Surrogate-model predictions

α-quartz SiO2 (P3221), sodium atom at an interstitial site beside a nitrogen atom at an interstitial site / ML-estimated HSE06 / stabilization energy of the pair in N_i(+2) + Na_i(+1) → N_i–Na_i(+3) -1.6 eV
θ-Al2O3, nearest-neighbor pair of N replacing an O atom and Ga at an O site / estimated HSE06 / complex binding energy for total charge -1 0.81 eV
monoclinic ZrO2 (P21/c), Ge_Zr-S_O complex / surrogate HSE06 / defect-pair binding energy for Ge_Zr(0) + S_O(+2) → Ge_Zr–S_O(+2) 1.52 eV
rutile SnO2, complex of Al replacing a Sn atom and Sr replacing a Sn atom / estimated HSE06 / stabilization energy of the pair in Al_Sn(-1) + Sr_Sn(-1) → Al_Sn–Sr_Sn(-2) 0.4 eV
zinc-blende GaP, C at a site normally held by Ga immediately neighbouring the Sn-on-Ga substitution / estimated HSE06 / binding energy associated with C_Ga(+1) + Sn_Ga(+1) → C_Ga–Sn_Ga(+2) -0.23 eV
zinc-blende ZnS (F-43m), Na on Zn's site next to interstitial vanadium (V, which isn't a vacancy) / ML-HSE06 hybrid DFT / binding energy (positive if they attract) (Na_Zn(-1) + vanadium_i(+2) → Na_Zn–vanadium_i(+1)) 1.18 eV
Hf0.5Zr0.5O2 in hafnia's polar orthorhombic form, with Hf and Zr in alternate (001) planes, O_Zr substitution next to rhenium on the hafnium site / ML-estimated HSE06 / neutral-state association energy 1.72 eV
diamond-cubic Ge (Fd-3m), interstitial F next to interstitial vanadium (V, which isn't a vacancy) / ML-HSE / binding energy of the complex (F_i (q = -1) + vanadium_i (q = +2) -> (F_i–vanadium_i) (q = +1), positive = bound) 0.95 eV